Machine-learning estimates, not calculations

4H-SiC, Fe_i-Be_C associate
functional: ML-HSE
binding energy (positive if they attract) (Fermi level at the conduction band's bottom): 0.93 eV